# Machine-learning estimates for materials that may not exist

Calculations on paired Mn-on-Pd and Pd-on-Mn antisites in Mn₁₁Pd₂₁ intermetallic (P4/mmm) (charge: 0) with ML-r²SCAN yield a ΔE for site exchange of a nearby atom pair of 0.15 eV. With ML-r²SCAN, we obtain for paired Au-on-Ga and Ga-on-Au antisites in Al₂Zn₂₄Ga₄Au₃ intermetallic (P1) (charge: 0) a ΔE for site exchange of a nearby atom pair of -0.20 eV. Calculations on paired Ti-on-Mn and Mn-on-Ti antisites in Mn₂InTiTe₅ (manganese indium titanium telluride) (Cmcm) (charge: 0) with ML-r2SCAN+rVV10 yield a ΔE for site exchange of a nearby atom pair of 0.48 eV. Calculations on paired P-on-Ir and Ir-on-P antisites in P₃Ir₁₃ (P1) (charge: 0) with ML-r²SCAN yield a ΔE for site exchange of a nearby atom pair of 1.98 eV. With ML-r2SCAN+U, we obtain for paired V-on-Cr and Cr-on-V antisites in CrVF₈ (chromium vanadium fluoride) (P1) (charge: 0) a ΔE for site exchange of a nearby atom pair of 0.66 eV. Calculations on paired Ge-on-Pt and Pt-on-Ge antisites in Ge₃PtO₈ (P3₂21) (charge: 0) with ML-r²SCAN yield a ΔE for site exchange of a nearby atom pair of 0.76 eV. With ML-r²SCAN, we obtain for paired Sc-on-Ni and Ni-on-Sc antisites in La₂ScNi₉ intermetallic (R3̄m) (charge: 0) a ΔE for site exchange of a nearby atom pair of 1.28 eV. Calculations on Sn and Zr on each other's sites in ZrSnSiO6 (P2/c) (charge: 0) with ML-r²SCAN yield a ΔE for site exchange of a nearby atom pair of 0.10 eV. With ML-r²SCAN, we obtain for paired Si-on-Ni and Ni-on-Si antisites in EuNi₉Si₂ (europium nickel silicide) (I4₁/amd) (charge: 0) a ΔE for site exchange of a nearby atom pair of 1.00 eV. Calculations on paired Ho-on-C and C-on-Ho antisites in Ho₂CF₂ (P3̄m1) (charge: 0) with ML-r2SCAN+rVV10 yield a ΔE for site exchange of a nearby atom pair of 9.50 eV. With ML-r²SCAN, we obtain for paired Ti-on-S and S-on-Ti antisites in Ti₄Ir₂RhS (titanium iridium rhodium sulfide) (C2/m) (charge: 0) a ΔE for site exchange of a nearby atom pair of 2.71 eV. Calculations on paired In-on-Sr and Sr-on-In antisites in SrIn₂As₂ (strontium indium arsenide) (P2/m) (charge: 0) with ML-r²SCAN yield a ΔE for site exchange of a nearby atom pair of 1.61 eV. Calculations on paired Ti-on-Ta and Ta-on-Ti antisites in Ti₅TaC₆ (titanium tantalum carbide) (C2/m) (charge: 0) with ML-r²SCAN yield a ΔE for site exchange of a nearby atom pair of 0.09 eV. With ML-r²SCAN, we obtain for paired Cs-on-H and H-on-Cs antisites in Cs₃Ir₂H₉ (cesium iridium hydride) (P6₃/mmc) (charge: 0) a ΔE for site exchange of a nearby atom pair of 3.28 eV. Calculations on Si and Sc on each other's sites in ScSi2 (P6422) (charge: 0) with ML-r²SCAN yield a ΔE for site exchange of a nearby atom pair of 3.53 eV. With ML-r²SCAN, we obtain for paired B-on-Zn and Zn-on-B antisites in SrZn₃(BO₃)₂F₂ (P3̄) (charge: 0) a ΔE for site exchange of a nearby atom pair of 2.41 eV. Calculations on Ca and Ge on each other's sites in Ca5Ge2N6 (C2/m) (charge: 0) with ML-r²SCAN yield a ΔE for site exchange of a nearby atom pair of 3.71 eV. With ML-r²SCAN, we obtain for paired Li-on-Hf and Hf-on-Li antisites in Li₂HfAs₃ (lithium hafnium arsenide) (P31c) (charge: 0) a ΔE for site exchange of a nearby atom pair of 0.84 eV. With ML-r²SCAN, we obtain for paired Sn-on-Al and Al-on-Sn antisites in Sn₃Al intermetallic (P6₃/mmc) (charge: 0) a ΔE for site exchange of a nearby atom pair of 0.33 eV. With ML-r²SCAN, we obtain for paired Mg-on-Ti and Ti-on-Mg antisites in TiMg₂ intermetallic (Cmcm) (charge: 0) a ΔE for site exchange of a nearby atom pair of 0.69 eV. With ML-r2SCAN+rVV10, we obtain for paired Ti-on-Se and Se-on-Ti antisites in Ti₄Se₃ (titanium selenide) (R3̄m) (charge: 0) a ΔE for site exchange of a nearby atom pair of 4.72 eV. With ML-r²SCAN, we obtain for paired Ca-on-Bi and Bi-on-Ca antisites in Ca₃BiO₆ (calcium bismuth oxide) (R3̄) (charge: 0) a ΔE for site exchange of a nearby atom pair of 1.29 eV. With ML-r²SCAN, we obtain for paired Cu-on-Sr and Sr-on-Cu antisites in SrCu₂P₄ (strontium copper phosphide) (Fddd) (charge: 0) a ΔE for site exchange of a nearby atom pair of 3.48 eV. With ML-r²SCAN, we obtain for Mn and Pb on each other's sites in Mn10SiGe2Pb3 (I4/mmm) (charge: 0) a ΔE for site exchange of a nearby atom pair of 1.62 eV. With ML-r²SCAN, we obtain for Fe and In on each other's sites in TiIn2Fe3O9 (P1) (charge: 0) a ΔE for site exchange of a nearby atom pair of 0.20 eV. Calculations on Pa and Ca on each other's sites in Ca3Pa2Te8 (P63/mmc) (charge: 0) with ML-r2SCAN+rVV10 yield a ΔE for site exchange of a nearby atom pair of 0.36 eV. With ML-r²SCAN, we obtain for paired Ge-on-La and La-on-Ge antisites in La₆Ge₃SeTe₂ (P3m1) (charge: 0) a ΔE for site exchange of a nearby atom pair of 6.11 eV. Calculations on Sb and P on each other's sites in CuSbP2Se6 (R-3) (charge: 0) with ML-r2SCAN+rVV10 yield a ΔE for site exchange of a nearby atom pair of 1.45 eV. With ML-r²SCAN, we obtain for paired Sr-on-Bi and Bi-on-Sr antisites in Pt₁₁Bi₁₈Sr₃ intermetallic (P1) (charge: 0) a ΔE for site exchange of a nearby atom pair of 0.87 eV. With ML-r²SCAN, we obtain for paired Pd-on-Zn and Zn-on-Pd antisites in Y₆Pd₅Zn intermetallic (Cmmm) (charge: 0) a ΔE for site exchange of a nearby atom pair of 0.02 eV. Calculations on paired Sn-on-La and La-on-Sn antisites in LaMgSn intermetallic (I4/mmm) (charge: 0) with ML-r²SCAN yield a ΔE for site exchange of a nearby atom pair of 3.92 eV. Calculations on Fe and Sc on each other's sites in ScFeP (Pnma) (charge: 0) with ML-r²SCAN yield a ΔE for site exchange of a nearby atom pair of 3.24 eV.